| formula | functional | remark | Ec(second layer) - Ec(first layer) [eV] |
|---|---|---|---|
| Al0.5Ga0.5P/ZnSe0.75Te0.25 interface, pseudomorphic on Zn0.6875Cd0.3125Se(110) | ML-HSE06 + SOC | this method failed a lab check | 0.09 |
| Al0.3125Ga0.6875N/In0.375Ga0.625N interface, pseudomorphic on AlN(0001) | ML-HSE06 + SOC | this method failed a lab check | -1.36 |
| Hg0.3125Mg0.6875Te/CdTe interface, pseudomorphic on Zn0.5Cd0.5Te(001) | ML-HSE06 + SOC | this method failed a lab check | -0.10 |
| GaAs0.125Sb0.875/Zn0.75Cd0.25S0.1875Se0.125Te0.6875 on InP(001) | ML-HSE06 + SOC | this method failed a lab check | 0.00 |